## amorphous Ta49Y40Si11 oxide
an ML model of a learned potential results
ρ: 6.1 g/cm³

## a-(SiO<sub>2</sub>)<sub>0.479</sub>(SrO)<sub>0.309</sub>(MgO)<sub>0.149</sub>(La<sub>2</sub>O<sub>3</sub>)<sub>0.064</sub>
an ML model of a learned potential results
ρ: 3.7 g/cm³